Neither calculated nor measured, every value below is a machine-learned model's estimate of what the named method would find. Some random noise has been added.

ML-estimated HSE06 puts the interstitial detachment energy (cost of moving the added interstitial far from the cluster, all species neutral) for the complex formed when vanadium at an interstitial site joins a vacancy with one Se on neighbouring lattice sites in silicon at 2.61 eV.
In the case of Mo on the Ge sublattice with a single Ge vacancy as its nearest neighbour in Ge (remark: all defects neutral), the pairwise binding energy from ML-estimated HSE06 is about 1.88 eV.
With exchange and correlation described by ML-estimated HSE06, the pair stabilization energy (energy saved by combining two neutral defects into a neutral complex) for silicon containing a single O interstitial and a substitutional Cl atom as nearest neighbours is 1.7 eV.
Question: For a single Na interstitial with the Ag_i defect as its nearest neighbour in Si, what is the pair dissociation energy (energy needed to split the neutral pair into isolated neutral defects) in ML-estimated HSE06? Answer: 0.87 eV.
Within ML-estimated HSE06, the pair dissociation energy (energy needed to split the neutral pair into isolated neutral defects) for the Sr-on-Ge substitution and substitutional Ga side by side in germanium comes to 0.85 eV.
Note on a cluster of two S and two N substituted next to a vacancy in silicon: total binding energy (energy released on assembling the neutral cluster from isolated neutral defects) with ML-estimated HSE06 is 10.8 eV.
Density functional theory with ML-estimated HSE06 puts the incremental binding energy (separate cluster and interstitial minus the combined complex, all neutral) for one Au atom in an interstitial position held at a complex of one vacancy and two S on adjoining lattice sites in silicon at 4.0 eV.
At the ML-estimated HSE06 level, the total binding energy (fully separated minus clustered, neutral charge states throughout) for a monovacancy with two C and one Bi substituted in its first shell in silicon is 3.2 eV.
